Machine-learning estimates, not calculations

ML-estimated r2SCAN+rVV10 predicts that monoclinic Ga<sub>2</sub>O<sub>3</sub>(100)/Ca<sub>4</sub>Bi<sub>2</sub>O(001) has a work of separation of 0.68 J m-2.
ML-estimated r2SCAN+rVV10 predicts that DyCl<sub>3</sub>(010)/Rb<sub>2</sub>HgO<sub>2</sub>(101) has a work of separation of 0.25 J m-2.
ML-estimated r2SCAN+rVV10 predicts that Ag(111)/cubic CdSe(111)A (remark: this method failed a lab check: work of separation) has a work of separation of 0.85 J m-2.
ML-estimated r2SCAN+rVV10 predicts that Be(0001)/PtCoO<sub>2</sub>(0001) has a work of separation of 6.37 J m-2.
ML-estimated r2SCAN+rVV10 predicts that Ni<sub>3</sub>N(0001)/Na<sub>2</sub>S(111) (remark: this method failed a lab check: work of separation) has a work of separation of 0.75 J m-2.
ML-estimated r2SCAN+rVV10 gives PtIn<sub>2</sub>(111)/YCu<sub>5</sub>(10-10) a work of separation of 2.22 J m-2.
ML-estimated r2SCAN+rVV10 gives Pm-3m TiRe(100) on Pmn21 Te2SO7(010) (remark: this method failed a lab check: work of separation) a work of separation of 1.5 J m-2.
ML-estimated r2SCAN+rVV10 gives RbLuO<sub>2</sub>(10-14)/SiO<sub>2</sub>(100) (I-42d) a work of separation of 2.64 J m-2.
ML-estimated r2SCAN+rVV10 gives the Pt(111)–SrHfO<sub>3</sub>(001) interface (remark: this method failed a lab check: a work of adhesion's change between two substrates) a work of separation of 1.47 J m-2.
ML-estimated r2SCAN+rVV10 predicts that NiSb(10-11)/CaMg<sub>2</sub>As<sub>2</sub>(0001) (remark: this method failed a lab check: work of separation) has a work of separation of 1.47 J m-2.
ML-estimated r2SCAN+rVV10 predicts that Pm-3m SrTl(100) on Fm-3m NaF(100) (remark: this method failed a lab check: work of separation) has a work of separation of 0.35 J m-2.
ML-estimated r2SCAN+rVV10 predicts that Ti<sub>5</sub>Si<sub>3</sub>(10-10)/Pt<sub>2</sub>Ge(10-10) has a work of separation of 4.7 J m-2.
ML-estimated r2SCAN+rVV10 gives AuZn(110)/Cr<sub>2</sub>AlC(10-10) a work of separation of 1.88 J m-2.
ML-estimated r2SCAN+rVV10 gives Ag(100)/Y<sub>2</sub>BiO<sub>2</sub>(101) a work of separation of 1.04 J m-2.
ML-estimated r2SCAN+rVV10 predicts that Fm-3m LiCl(100) on Fm-3m LaN(100) has a work of separation of 0.79 J m-2.
ML-estimated r2SCAN+rVV10 gives TaN(10-10) (P-6m2)/Lu<sub>2</sub>O<sub>3</sub>(100) (remark: this method failed a lab check: work of separation) a work of separation of 1.38 J m-2.
ML-estimated r2SCAN+rVV10 predicts that Ge<sub>2</sub>ON<sub>2</sub>(110)/polar orthorhombic ZrO<sub>2</sub>(210) has a work of separation of 2.08 J m-2.
ML-estimated r2SCAN+rVV10 predicts that CrO<sub>2</sub>(101)/ZnSnP<sub>2</sub>(101) (remark: this method failed a lab check: work of separation) has a work of separation of 1.12 J m-2.
ML-estimated r2SCAN+rVV10 gives Fm-3m VH2(111) on R-3m KLaO2(10-14) (remark: this method failed a lab check: work of separation) a work of separation of 0.61 J m-2.
ML-estimated r2SCAN+rVV10 predicts that YAg(111)/PtGe(011) has a work of separation of 2.97 J m-2.
ML-estimated r2SCAN+rVV10 gives ZrC(100)/SrH<sub>2</sub>(100) (remark: this method failed a lab check: work of separation) a work of separation of 1.27 J m-2.
ML-estimated r2SCAN+rVV10 predicts that ZnAl<sub>2</sub>S<sub>4</sub>(110)/cubic C(110) has a work of separation of 1.17 J m-2.
ML-estimated r2SCAN+rVV10 gives VRh<sub>3</sub>(100)/SmSF(001) (remark: this method failed a lab check: work of separation) a work of separation of 2.63 J m-2.
ML-estimated r2SCAN+rVV10 gives CaCN<sub>2</sub>(11-20)/AlAs(110) a work of separation of 1.18 J m-2.